Output of a DFT surrogate for possibly hypothetical materials.

Calculations on Ca3Hf6Al3Ga3Ir in Cm with ML-r2SCAN meta-GGA yield an energy width ΔE of the hyperbolic window of 0.000 eV.
With ML-r2SCAN meta-GGA, we obtain for CaLaGa4 in Imm2 an energy width ΔE of the hyperbolic window of 0.000 eV.
With ML-r2SCAN meta-GGA, we obtain for V26Zn9 in P2/m an energy width ΔE of the hyperbolic window of 0.000 eV.
Calculations on SrSi4Pd5 in P4/mmm with ML-r2SCAN meta-GGA yield an energy width ΔE of the hyperbolic window of 0.000 eV.
Calculations on Ti5V2Mo2Ir3 in P-3m1 with ML-r2SCAN meta-GGA yield an energy width ΔE of the hyperbolic window of 0.000 eV.
Calculations on Ca2YZn in P4mm with ML-r2SCAN meta-GGA yield an energy width ΔE of the hyperbolic window of 0.000 eV.
With ML-r2SCAN meta-GGA, we obtain for Dy2InPt3Ge4 in P-4m2 an energy width ΔE of the hyperbolic window of 0.000 eV.
With ML-r2SCAN meta-GGA, we obtain for YIn2 in Cmmm an energy width ΔE of the hyperbolic window of 0.000 eV.
Calculations on Ni2RhB in Cmcm with ML-r2SCAN meta-GGA yield an energy width ΔE of the hyperbolic window of 0.000 eV.
Calculations on Co3Pd8Al2 in P2/m with ML-r2SCAN meta-GGA yield an energy width ΔE of the hyperbolic window of 0.000 eV.
Calculations on Mn2NbSb in P4/mmm with ML-r2SCAN meta-GGA yield an energy width ΔE of the hyperbolic window of 0.000 eV.
Calculations on In3RhGa2AlSn2 in Amm2 with ML-r2SCAN meta-GGA yield an energy width ΔE of the hyperbolic window of 0.000 eV.
With ML-r2SCAN meta-GGA, we obtain for Mg2AgAl in Pmm2 an energy width ΔE of the hyperbolic window of 0.000 eV.
Calculations on GeLiRuIr in Pmmm with ML-r2SCAN meta-GGA yield an energy width ΔE of the hyperbolic window of 0.000 eV.
With ML-r2SCAN meta-GGA, we obtain for Sc5Pd4Zn in P4/mmm an energy width ΔE of the hyperbolic window of 0.000 eV.
Calculations on CaRu2In in P63/mmc with ML-r2SCAN meta-GGA yield an energy width ΔE of the hyperbolic window of 0.001 eV.
Calculations on Mg2Ga2Al in P4/mbm with ML-r2SCAN meta-GGA yield an energy width ΔE of the hyperbolic window of 0.000 eV.
Calculations on Sb3Bi2S in P-3m1 with ML-r2SCAN+rVV10 yield an energy width ΔE of the hyperbolic window of 0.000 eV.
With ML-r2SCAN meta-GGA, we obtain for MgAg11Ga in C2/m an energy width ΔE of the hyperbolic window of 0.000 eV.
With ML-r2SCAN meta-GGA, we obtain for FeLa4Zn2 in Cmmm an energy width ΔE of the hyperbolic window of 0.000 eV.
With ML-r2SCAN meta-GGA, we obtain for YCu2Mg2 in Cmcm an energy width ΔE of the hyperbolic window of 0.000 eV.
Calculations on Ag2La2RhNi2 in C2/m with ML-r2SCAN meta-GGA yield an energy width ΔE of the hyperbolic window of 0.000 eV.
Calculations on La6NbPd4Pt in P1 with ML-r2SCAN meta-GGA yield an energy width ΔE of the hyperbolic window of 0.000 eV.
With ML-r2SCAN meta-GGA, we obtain for Ir7InAs2 in I4/mmm an energy width ΔE of the hyperbolic window of 0.000 eV.
Calculations on Ti2Pt2Bi in P4/mbm with ML-r2SCAN meta-GGA yield an energy width ΔE of the hyperbolic window of 0.000 eV.
Calculations on Ni3MnGa6 in P-3m1 with ML-r2SCAN meta-GGA yield an energy width ΔE of the hyperbolic window of 0.000 eV.
Calculations on Zn2Co2AgPt in P-1 with ML-r2SCAN meta-GGA yield an energy width ΔE of the hyperbolic window of 0.000 eV.
With ML-r2SCAN+rVV10, we obtain for BaAu2ZnSb in P21/m an energy width ΔE of the hyperbolic window of 0.000 eV.
Calculations on Sr4Ca2Ge9Sb2TeRh12 in Pmmn with ML-r2SCAN meta-GGA yield an energy width ΔE of the hyperbolic window of 0.000 eV.
Calculations on CaPd2Al2 in I4/mmm with ML-r2SCAN meta-GGA yield an energy width ΔE of the hyperbolic window of 0.000 eV.
With ML-r2SCAN meta-GGA, we obtain for Sr2Pd3In4Al in P-4m2 an energy width ΔE of the hyperbolic window of 0.000 eV.
With ML-r2SCAN meta-GGA, we obtain for Sc3InO in P4/nmm an energy width ΔE of the hyperbolic window of 0.000 eV.